Estimates only: a machine-learned model predicted what each named method would give, and no value below is a calculation or measurement. Some random noise has been added.

Our surrogate HSE06 estimate of the binding energy of the complex (neutral defects, positive means attraction) for the C–Mg complex (C_{Ge}–Mg_{Ge}) in diamond-cubic Ge (Fd-3m, cubic) is about 1.4 eV.
Modelling Si-I containing the Cu interstitial attached to a vacancy whose nearest neighbours include one C (remark: all defects neutral) with surrogate HSE06, one finds that the binding energy of the added interstitial is 4.3 eV.
The entry for a vacant site bordered by three Ga in substitutional positions in germanium (Ge) after capturing an extra Ta atom between lattice sites records the surrogate HSE06 interstitial binding energy (relative to the existing neutral cluster and a distant neutral interstitial, positive if bound) as 2.7 eV.
Entry for a cluster of two Ga and two As substituted next to a vacancy in α-germanium: surrogate HSE06 total binding energy (neutral cluster relative to all its separate neutral parts, positive if bound) = 4.00 eV.
The table lists the surrogate HSE06 total association energy (energy released when the vacancy and all dopants come together, all species neutral) for the NSnV cluster in diamond-cubic Ge (Fd-3m) as 2.6 eV.
Applied to vanadium on Si's site next to interstitial Fe in zinc-blende SiGe (F-43m, an ordered alloy), surrogate HSE06 gives the complex binding energy for neutral defects (positive if bound) as 1.4 eV.
We consider the vacancy-centred Al2P2V cluster in Ge (germanium) (remark: all defects neutral), for which the surrogate HSE06 overall binding energy is 3.6 eV.
If you need the binding energy (positive if they attract) (between neutral defects) for Co on Ge's site next to interstitial Sc in zinc-blende SiGe (F-43m, an ordered alloy), surrogate HSE06 gives about 2.19 eV.
[surrogate HSE06] The binding energy (positive if they attract) (between neutral defects) for a Ni–Cu defect pair (Ni_{i}–Cu_{Ge}) in α-Ge is 1.3 eV.
For the Ta_i-C_i complex in germanium (Ge), surrogate HSE06 gives the binding energy of the complex for neutral pair from neutral constituents (isolated defects minus complex) as 2.1 eV.
The predicted binding energy (positive if they attract) (between neutral defects) for Fe on Si's site next to vanadium on Si's site in diamond cubic Si (Fd-3m), using surrogate HSE06, is about 2.7 eV.
For reference, the surrogate HSE06 interstitial trapping energy (energy before capture minus energy after, neutral charge states throughout) for Au at an interstitial site held at a single Mg3V defect in diamond cubic Si (Fd-3m) is 4.3 eV.
Surrogate HSE06 puts the association energy for neutral defects (positive means attraction) for Re on Ge's site next to Sn on Ge's site in zinc-blende SiGe (F-43m, an ordered alloy) at 0.31 eV.
Density functional theory with surrogate HSE06 puts the binding energy Eb (neutral defects, energy cost of separating the pair) for substitutional rhenium on the germanium site paired with substitutional barium on the silicon site in zinc-blende Si0.5Ge0.5 (F-43m, cubic, ordered alloy) at 1.8 eV.
According to surrogate HSE06, the Eb (neutral defects, energy released on pairing) for Zn on Ge's site next to interstitial Pd in zinc-blende SiGe (F-43m, an ordered alloy) equals about 1.8 eV.
